Surrogate-model predictions

## HfO2 [Pca21], F atom occupying an O site beside B in place of one Hf atom
ML-predicted HSE06 results
remark: shallow levels aren't counted
-3/-4 level, VBM-referenced: 5.64 eV